Estimated by a model fitted to DFT

At the ML-estimated r2SCAN+rVV10 level, cubic ZnS(110) covered by YFeO3(001) shows a work of separation of 1.3 J/m².
At the ML-estimated r2SCAN+rVV10 level, CuGaSe2(103) covered by BeTe(110) shows a work of separation of 0.41 J/m².
According to ML-estimated r2SCAN+rVV10, P63/mmc AlTi4N3(0001) on P21/c Bi2O3(010) (remark: this method failed a lab check: work of separation) has a work of separation of 2.15 J/m².
According to ML-estimated r2SCAN+rVV10, ErSb(100) covered by ScSe(100) has a work of separation of 0.82 J/m².
At the ML-estimated r2SCAN+rVV10 level, Fddd TiSi2(001) on Cmcm ScSi(010) shows a work of separation of 2.55 J/m².
At the ML-estimated r2SCAN+rVV10 level, P63/mmc La(0001) on P-3m1 HfS2(0001) (remark: this method failed a lab check: work of separation) shows a work of separation of 2.05 J/m².
At the ML-estimated r2SCAN+rVV10 level, NdBO3(011) covered by Re(0001) (remark: this method failed a lab check: work of separation) shows a work of separation of 1.08 J/m².
At the ML-estimated r2SCAN+rVV10 level, the W-ended WC(0001)/Cd(0001) interface (remark: this method has passed no lab check, and failed one on pairs that react) shows a work of separation of 2.4 J/m².
According to ML-estimated r2SCAN+rVV10, R-3m Sb2Te3(0001) on R-3m B(10-11) has a work of separation of 1.63 J/m².
At the ML-estimated r2SCAN+rVV10 level, Pm-3m PrB6(111) on P-3m1 HfSe2(0001) (remark: this method failed a lab check: work of separation) shows a work of separation of 0.41 J/m².
At the ML-estimated r2SCAN+rVV10 level, the WSi2(101)/Pb(001) interface (remark: this method has passed no lab check, and failed one on pairs that react) shows a work of separation of 1.4 J/m².
According to ML-estimated r2SCAN+rVV10, ε-GaSe(0001) covered by YCuS2(100) has a work of separation of 0.27 J/m².
According to ML-estimated r2SCAN+rVV10, Li3Sb(111) covered by Mo(111) (remark: this method failed a lab check: work of separation) has a work of separation of 1.98 J/m².
According to ML-estimated r2SCAN+rVV10, PrMg2(111) covered by YSi(001) has a work of separation of 1.83 J/m².
According to ML-estimated r2SCAN+rVV10, NbRu(110) covered by Ti4O5(100) has a work of separation of 3.85 J/m².
At the ML-estimated r2SCAN+rVV10 level, RuAs2(010) covered by AlInAs2(112) [zincblende (110)] shows a work of separation of 0.93 J/m².
According to ML-estimated r2SCAN+rVV10, Ag2MoO4(110) covered by As(0001) (remark: this method failed a lab check: work of separation) has a work of separation of 0.63 J/m².
According to ML-estimated r2SCAN+rVV10, PrOCl(001) covered by Na2HgO2(001) has a work of separation of 0.22 J/m².
At the ML-estimated r2SCAN+rVV10 level, the OsB2(110)/CuZn(110) interface (remark: this method has passed no lab check, and failed one on pairs that react) shows a work of separation of 3.02 J/m².
At the ML-estimated r2SCAN+rVV10 level, Fd-3m LaRu2(110) on P-4m2 AlGaAs2(112) [zincblende (110)] (remark: this method failed a lab check: work of separation) shows a work of separation of 2.34 J/m².
At the ML-estimated r2SCAN+rVV10 level, RbDyO2(0001) covered by Ta4AlC3(0001) (remark: this method failed a lab check: work of separation) shows a work of separation of 0.48 J/m².
According to ML-estimated r2SCAN+rVV10, CaI2(0001) covered by RbNdS2(10-11) has a work of separation of 0.16 J/m².
At the ML-estimated r2SCAN+rVV10 level, W(110) on RhSi(110) (FeSi structure) (remark: this method has passed no lab check, and failed one on pairs that react) shows a work of separation of 4.04 J/m².
According to ML-estimated r2SCAN+rVV10, IrF3(10-11) covered by SnO2(100) has a work of separation of 0.81 J/m².
At the ML-estimated r2SCAN+rVV10 level, Sr(111) on LaPO4(001) (monazite structure) (remark: this method failed a lab check: a work of adhesion's change between two substrates) shows a work of separation of 0.88 J/m².
According to ML-estimated r2SCAN+rVV10, Pm-3m HfRu(100) on R-3m PtCoO2(0001) has a work of separation of 7.06 J/m².
At the ML-estimated r2SCAN+rVV10 level, Cu3TaTe4(100) covered by Sr2Nb5O9(001) (remark: this method failed a lab check: work of separation) shows a work of separation of 1.11 J/m².
According to ML-estimated r2SCAN+rVV10, SrZn2As2(10-11) covered by LaOF(001) has a work of separation of 0.9 J/m².
At the ML-estimated r2SCAN+rVV10 level, Im-3m Cr(110) on Fm-3m TaC(100) shows a work of separation of 3.27 J/m².
According to ML-estimated r2SCAN+rVV10, VRh3(111) covered by TbHg(111) has a work of separation of 3.47 J/m².
According to ML-estimated r2SCAN+rVV10, Ni3Sn4(001) covered by ThNi2(0001) has a work of separation of 3.4 J/m².
According to ML-estimated r2SCAN+rVV10, TaIr3(100) covered by VNi3(001) has a work of separation of 5.8 J/m².